Machine-learning estimates, not calculations

When diffusion of the Mo_C-V_C complex in carborundum (SiC) in F-43m (3C, -2 charge state) is calculated with ML-r2SCAN, the migration barrier is 4.29 eV.

When interstitial Al diffusion in germanium(IV) oxide (GeO2) in P42/mnm (rutile, +1 charge state) is calculated with ML-predicted r2SCAN, the migration barrier is 1.56 eV.

We ran ML-predicted r2SCAN on diffusion of the Se_O-V_O complex in aluminum(III) oxide (Al2O3) in C2/m (θ-phase, +2 charge state) and found that its migration barrier is 2.67 eV.

We ran ML-predicted r2SCAN on vanadium migration by the interstitial mechanism in HfO2 in P21/c (monoclinic, charge +2) and found that its migration barrier is 2.87 eV.

When Y migration by the interstitial mechanism in GaP in F-43m (zinc-blende, charge +3) is calculated with surrogate r2SCAN, the migration barrier is 1.73 eV.

We ran ML-HSE06 on interstitial Cu diffusion in tungsten(IV) selenide (WSe2) in P63/mmc (bulk 2H, +1 charge state) and found that its migration barrier is 0.56 eV.

We ran ML-HSE06 on interstitial N diffusion in hafnium(IV) silicate (HfSiO4) in I41/amd (zircon-type, -1 charge state) and found that its migration barrier is 1.37 eV.

When interstitial P diffusion in zinc monoxide (ZnO) (-1 charge state) is calculated with surrogate HSE06, the migration barrier is 1.2 eV.

When interstitial Al diffusion in elemental silicon (Si) (neutral) is calculated with ML-predicted r2SCAN, the migration barrier is 1.33 eV.

When Ru migration by the interstitial mechanism in LiTaO3 in R3c (rhombohedral, charge +2) is calculated with estimated r2SCAN, the migration barrier is 2.52 eV.

When interstitial Ti diffusion in yttrium oxide fluoride (YOF) in R-3m (rhombohedral, +2 charge state) is calculated with ML-predicted r2SCAN, the migration barrier is 1.5 eV.

When B migration by the interstitial mechanism in AlN in P63mc (wurtzite, charge +1) is calculated with surrogate r2SCAN, the migration barrier is 1.29 eV.

When Co migration by the interstitial mechanism in CdTe in F-43m (zinc-blende, charge +1) is calculated with surrogate r2SCAN, the migration barrier is 0.5 eV.

When interstitial Ca diffusion in yttrium(III) fluoride (YF3) in Pnma (orthorhombic, +2 charge state) is calculated with surrogate HSE06, the migration barrier is 1.56 eV.

We ran ML-predicted r2SCAN on diffusion of the C_O-V_O complex in yttrium aluminium garnet (Y3Al5O12) in Ia-3d (garnet, neutral) and found that its migration barrier is 1.84 eV.

When Re migration by the interstitial mechanism in Sc2O3 in Ia-3 (bixbyite, charge +3) is calculated with ML-estimated HSE06, the migration barrier is 2.3 eV.